Surrogate-model predictions

With ML-predicted HSE, we obtain for C on O's site next to Sr on Al's site in alpha-Al2O3 [R-3c] (remark: shallow levels aren't counted) a (5+/3+) level relative to the valence band maximum of 1.87 eV.

Calculations on N on O's site next to Si on Cu's site in Cu2O [Pn-3m] with ML-predicted HSE yield an E_b (neutral pair from neutral constituents, isolated defects minus complex) of 2.06 eV.

Calculations on P migration by the interstitial mechanism in InGaZnO4 [P2/m] (ordered crystalline, charge -1) with ML-estimated r²SCAN yield a migration barrier of 1.04 eV.

Calculations on a Ca-for-Ga substitution adjacent to an interstitial Be atom in monoclinic Ga2O3 with ML-estimated HSE yield an E_b (Ca_Ga^- + Be_i^2+ -> (Ca_Ga–Be_i)^+, isolated defects minus complex) of 1.13 eV.

Calculations on Lu on C's site next to Mg on C's site in C [Fd-3m] with surrogate HSE (remark: shallow levels aren't counted) yield a (+/0) level relative to the valence band maximum of 2.05 eV.

With surrogate HSE, we obtain for a Ca-for-Hf substitution adjacent to a Re-for-Hf substitution in monoclinic HfO2 (remark: shallow levels aren't counted) a (0/−) level relative to the valence band maximum of 3.05 eV.

With estimated HSE, we obtain for Ni migration by the interstitial mechanism in SiGe [F-43m] (ordered zinc-blende, charge +2) a migration barrier of 0.68 eV.

Calculations on Y hopping between interstitial positions in ZnO (+3 charge state) with surrogate HSE yield a migration barrier of 1.26 eV.

With ML-estimated HSE, we obtain for an Y-for-Ga substitution adjacent to an interstitial Be atom in GaN an E_b (Y_Ga^0 + Be_i^2+ -> (Y_Ga–Be_i)^2+, isolated defects minus complex) of 0.37 eV.

Calculations on Pd hopping between interstitial positions in LaAlO3 [R-3c] (rhombohedral, +1 charge state) with ML-predicted r²SCAN yield a migration barrier of 1.77 eV.

Calculations on a Ni-for-Al substitution adjacent to a Zn-for-Al substitution in AlN with ML-estimated HSE yield an E_b (Ni_Al^2- + Zn_Al^- -> (Ni_Al–Zn_Al)^3-, isolated defects minus complex) of -0.89 eV.

With estimated HSE, we obtain for a Si-site vacancy adjacent to an interstitial H atom in alpha-quartz SiO2 [P3221] an E_b (V_Si^- + H_i^+ -> (V_Si–H_i)^0, isolated defects minus complex) of 3.61 eV.

Calculations on an interstitial F atom adjacent to an interstitial N atom in GaP with ML-estimated HSE (remark: shallow levels aren't counted) yield a (0/−) level relative to the valence band maximum of 1.24 eV.

Calculations on Fe on Si's site next to Zr on Si's site in β-Si3N4 [P63/m] with estimated HSE yield an E_b (Fe_Si^2- + Zr_Si^- -> (Fe_Si–Zr_Si)^3-, isolated defects minus complex) of -0.51 eV.

Calculations on Sr on B's site next to Y on B's site in h-BN [P63/mmc] with surrogate HSE yield an E_b (Sr_B^+ + Y_B^+ -> (Sr_B–Y_B)^2+, isolated defects minus complex) of 1.43 eV.

With ML-HSE, we obtain for a Sn-for-Zr substitution adjacent to an O-site vacancy in m-ZrO2 an E_b (Sn_Zr^2- + V_O^0 -> (Sn_Zr–V_O)^2-, isolated defects minus complex) of 1.15 eV.